Estimates for ideal, clean interfaces

formula  functional  remark  result
cubic Rh(111)/orthorhombic CaSO4(100)  surrogate r2SCAN+rVV10  this method failed a lab check: work of separation  work per unit area to separate the interface into two free surfaces 0.57 J/m2
tetragonal Ni3P(110)/cubic BaF2(110)  surrogate r2SCAN+rVV10  this method failed a lab check: work of separation  work per unit area to separate the interface into two free surfaces 0.55 J/m2
cubic RhSi(110)/cubic FeCo(110)  surrogate r2SCAN+rVV10  -  work per unit area to separate the interface into two free surfaces 3.85 J/m2
cubic TiN(100)/orthorhombic Pd3B(110)  surrogate r2SCAN+rVV10  -  work per unit area to separate the interface into two free surfaces 1.88 J/m2
orthorhombic Hf3AlN(010)/cubic SrPd2(110)  surrogate r2SCAN+rVV10  -  work per unit area to separate the interface into two free surfaces 3.83 J/m2
Pm-3m TiRe(100) on Pnma YCuS2(100)  surrogate r2SCAN+rVV10  this method failed a lab check: work of separation  work per unit area to separate the interface into two free surfaces 1.98 J/m2
hexagonal CoSn(20-21)/cubic YPt2(111)  surrogate r2SCAN+rVV10  -  work per unit area to separate the interface into two free surfaces 2.99 J/m2
La(111) on top of NiSi2(110) (fluorite structure)  surrogate r2SCAN+rVV10  this method has passed no lab check, and failed one on pairs that react  reversible work per unit area to separate the interface into two free surfaces 2.78 J/m2
cubic Na2O(110)/tetragonal LaCuOS(001)  surrogate r2SCAN+rVV10  -  work per unit area to separate the interface into two free surfaces 1.25 J/m2
Sc(0001) on top of SiO2(111) (α-cristobalite structure)  surrogate r2SCAN+rVV10  this method failed a lab check: a work of adhesion's change between two substrates  reversible work per unit area to separate the interface into two free surfaces 2.15 J/m2
hexagonal Y5Ge3(0001)/trigonal CaMg2As2(0001)  surrogate r2SCAN+rVV10  this method failed a lab check: work of separation  work per unit area to separate the interface into two free surfaces 1.55 J/m2
Pm-3m VIr3(111) on Pm-3m NbRh3(111)  surrogate r2SCAN+rVV10  -  work per unit area to separate the interface into two free surfaces 6.08 J/m2
cubic TmTl(111)/hexagonal TaSi2(0001)  surrogate r2SCAN+rVV10  -  work per unit area to separate the interface into two free surfaces 2.51 J/m2
cubic ZrW2(111)/tetragonal CoPt(100)  surrogate r2SCAN+rVV10  -  work per unit area to separate the interface into two free surfaces 5.27 J/m2
hexagonal Ti2GaC(0001)/trigonal Ti6O(0001)  surrogate r2SCAN+rVV10  -  work per unit area to separate the interface into two free surfaces 4.64 J/m2
tetragonal Sn(101)/tetragonal Pt2Si(100)  surrogate r2SCAN+rVV10  -  work per unit area to separate the interface into two free surfaces 2.05 J/m2